Properties predicted by machine learning for materials that may not exist:

ML-r2SCAN meta-GGA run on TiNi on amorphous HfSiO4 (remark: a learned potential made the glass) finished: rigid work of separation = 2.3 J m⁻²
ML-r2SCAN meta-GGA run on CaY2SbO6 in R3 finished: CBM effective mass = 5 m₀
ML-r2SCAN meta-GGA run on triclinic Ca₄TiAl₂AgMo in P1̄ finished: heat of formation = -0.1 eV atom⁻¹
ML-RPBE run on orthorhombic SrMgZr₂O₆ in Pmc2₁, (010) face finished: E_ad of H using RPBE = 0.8 eV
ML-r2SCAN meta-GGA run on tetragonal RhZnAl₄ in I4₁/amd finished: heat of formation = -0.5 eV atom⁻¹
ML-r2SCAN+rVV10 run on K4Ra3CaSb2P2 in Pm finished: CBM effective mass = 0.3 m₀
ML-r2SCAN meta-GGA run on amorphous Sb56Sr44 oxide (remark: a learned potential made the glass) finished: formation energy = -2.4 eV atom⁻¹
ML-r2SCAN with HSE06's shift run on amorphous 41.5HfO₂-30.9CaO-21.3ZrO₂-6.4Ta₂O₅ (mol%) (remark: a learned potential made the glass; this method failed a lab check) finished: estimated Tauc gap = 5.2 eV
ML-HSE06 + SOC run on In₀.₂₅Al₀.₁₂₅Ga₀.₆₂₅As/Ga₀.₈₁₂₅Al₀.₁₈₇₅As heterostructure grown on In₀.₈₇₅Al₀.₁₂₅As(001) (remark: this method failed a lab check) finished: valence band offset of In₀.₂₅Al₀.₁₂₅Ga₀.₆₂₅As with respect to Al₀.₁₈₇₅Ga₀.₈₁₂₅As = 0.0 eV
ML-r2SCAN+rVV10 run on orthorhombic Ge₂SbAs₃ in Pmc2₁ finished: valence-band hole effective mass = 0.5 m₀
ML-r2SCAN meta-GGA run on monoclinic Mg₄Ag₃In₂ in C2/m finished: room-temperature resistivity = 9 μΩ·cm
ML-r2SCAN with HSE06 band edges run on Cd2SnSiP4 in I-4, Sc on Cd's site, in the growth that favours it most (remark: further charges may be stable) finished: energy of defect formation with the Fermi level at the gap centre = 1.3 eV
ML-HSE06 + SOC run on GaP₀.₁₂₅As₀.₈₇₅/In₀.₀₆₂₅Al₀.₈₁₂₅Ga₀.₁₂₅As heterostructure grown on GaAs(110) (remark: this method failed a lab check) finished: valence band offset of GaAs₀.₈₇₅P₀.₁₂₅ with respect to In₀.₀₆₂₅Al₀.₈₁₂₅Ga₀.₁₂₅As = 0.4 eV
ML-r2SCAN+rVV10 run on trigonal Ge₂LaSe₃ in P3̄m1 finished: compression modulus = 47 GPa
ML-HSE06 hybrid DFT run on CsTmGeS4 in P212121 (remark: 4f levels left out) finished: estimated energy gap = 3.6 eV
ML-HSE06 hybrid DFT run on orthorhombic Ba₂ScInS₅ in Cmc2₁, P substitutional on S (remark: further charges may be stable) finished: (0/-) thermodynamic transition level above the valence band edge = 1.1 eV
ML-r2SCAN meta-GGA run on face-centered cubic elemental silver, Ca in dilute solid solution finished: solution enthalpy referenced to the pure solute element = -0.4 eV
ML-r2SCAN+rVV10 run on film of Ni(001) on calcite-structured MgCO₃(101̄4) (remark: this method failed a lab check) finished: work of separation = 0.7 J m⁻²
ML-r2SCAN+rVV10 run on rhombohedral Al₂Sn₃N₄ in R3m, (213̄1) face finished: surface energy σ = 1.0 J m⁻²
ML-r2SCAN meta-GGA run on Hf4SiC2Sb in P-6m2 finished: estimated energy gap = 0.0 eV
ML-r2SCAN meta-GGA run on rhombohedral Rb₄Pu₃ScS₂O₆ in R3̄m finished: heat of formation = -2.6 eV atom⁻¹
ML-r2SCAN meta-GGA run on orthorhombic Pd₆AuZn₅ in Immm finished: room-temperature resistivity = 4.4 μΩ·cm
ML-r2SCAN+rVV10 run on a-As₂₈Ge₆Sb₁₂Te₅₄ (remark: a learned potential made the glass) finished: volumetric mass density = 5.5 g/cm³
ML-r2SCAN meta-GGA run on tetragonal FeScN₂ in P4/mmm finished: average linear thermal expansivity at T = 300 K = 9 ppm/°C